Machine-learning estimates, not calculations

I4/mcm CuAl2 (101)/Im-3m Ta (110) stack; ML-estimated r2SCAN+rVV10; work of separation 3.7 J m-2
P-3m1 TiSe2(0001) on Fd-3m LaMg2(111); ML-estimated r2SCAN+rVV10; work of separation 2 J m-2
Fm-3m HfN (100)/P-4m2 CdZnTe2 (001) [zincblende (100)] stack; ML-estimated r2SCAN+rVV10 (remark: this method failed a lab check: work of separation); work of separation 1.2 J m-2
Fm-3m SrF2(110) on Fm-3m Rb2Te(111); ML-estimated r2SCAN+rVV10; work of separation 0.3 J m-2
Pm-3m Ti3AlC(111) on P63/mmc MoSe2(0001); ML-estimated r2SCAN+rVV10 (remark: this method failed a lab check: work of separation); work of separation 1.5 J m-2
Fd-3m Bi2Ir2O7(111) on I4/mmm Hf3Te2(001); ML-estimated r2SCAN+rVV10; work of separation 0.6 J m-2
P-62m TaN (10-10)/Fd-3m LaNi2 (110) stack; ML-estimated r2SCAN+rVV10; work of separation 3.6 J m-2
R-3c AlF3 (01-12)/Pcca BiGaO3 (100) stack; ML-estimated r2SCAN+rVV10; work of separation 1.2 J m-2
F-43m HfPdSn (110)/P21/m ZrS3 (001) stack; ML-estimated r2SCAN+rVV10; work of separation 1.4 J m-2
Au(111) on Al-ended Ta2AlC(0001) (211 MAX structure); ML-estimated r2SCAN+rVV10 (remark: this method has passed no lab check, and failed one on pairs that react); work of separation 3.3 J m-2
Fm-3m HfN (100)/Im-3m Na (110) stack; ML-estimated r2SCAN+rVV10; work of separation 0.6 J m-2
Cmc21 Sr2Nb2O7(010) on Pa-3 MgTe2(110); ML-estimated r2SCAN+rVV10; work of separation 0.4 J m-2
P-4m2 AlInP2(001) [zincblende (100)] on P4/nmm PrSF(001); ML-estimated r2SCAN+rVV10; work of separation 0.9 J m-2
P63/mmc Nb2AlC (0001)/Pnma SrNbO3 (100) stack; ML-estimated r2SCAN+rVV10; work of separation 2.6 J m-2
Im-3m W (100)/C2/m Pt3Si (10-1) stack; ML-estimated r2SCAN+rVV10; work of separation 5.2 J m-2
Fm-3m Au (100)/P6/mmm ThNi2 (0001) stack; ML-estimated r2SCAN+rVV10; work of separation 3.2 J m-2
I4/mcm Ta2Si(101) on P63/mmc Ta2AlC(0001); ML-estimated r2SCAN+rVV10; work of separation 4.8 J m-2
P4/mmm PdHg (101)/P42/mnm RuO2 (110) stack; ML-estimated r2SCAN+rVV10; work of separation 1.2 J m-2
P63/mmc Pm (0001)/Fd-3m Ge (110) stack; ML-estimated r2SCAN+rVV10 (remark: this method failed a lab check: work of separation); work of separation 2.6 J m-2
P42/mnm IrO2 (100)/Pm-3n Nb3Sn (100) stack; ML-estimated r2SCAN+rVV10; work of separation 5.1 J m-2
Pnma InSbS3(001) on Imm2 SrSi6N8(010); ML-estimated r2SCAN+rVV10; work of separation 0.9 J m-2
Cmcm NbB (001)/Fm-3m Ni (111) stack; ML-estimated r2SCAN+rVV10; work of separation 4.3 J m-2
Cu3Au (111)/SiC (10−10) (4H type); ML-estimated r2SCAN+rVV10 (remark: this method failed its lab check); work of separation 2.6 J m-2
P63/mmc Zr2InN(0001) on Fm-3m Au(111); ML-estimated r2SCAN+rVV10; work of separation 3.8 J m-2
Immm Na2PtO2 (010)/P-3m1 Tm2O2S (0001) stack; ML-estimated r2SCAN+rVV10; work of separation 1.1 J m-2
Pm-3m TiTc (100)/Pa-3 MgSe2 (100) stack; ML-estimated r2SCAN+rVV10 (remark: this method failed a lab check: work of separation); work of separation 2.9 J m-2
P-3m1 CaZn2As2 (0001)/Ibam Ba2ZnBi2 (011) stack; ML-estimated r2SCAN+rVV10; work of separation 0.8 J m-2
P-31m SrSb2O6 (11-20)/Pnma Sr2Si (100) stack; ML-estimated r2SCAN+rVV10; work of separation 2.2 J m-2
P6/mmm NbB2 (0001)/P4/n SrBr2 (100) stack; ML-estimated r2SCAN+rVV10 (remark: this method failed a lab check: work of separation); work of separation 0.8 J m-2
Im-3m Mo(110) on Im-3m Na(100); ML-estimated r2SCAN+rVV10; work of separation 1.3 J m-2
Fd-3m LaNi2 (100)/I4/mmm Ca2ZnN2 (001) stack; ML-estimated r2SCAN+rVV10 (remark: this method failed a lab check: work of separation); work of separation 1.8 J m-2
Fm-3m TiC(100) on P4/mbm Nb3B2(110); ML-estimated r2SCAN+rVV10; work of separation 3.8 J m-2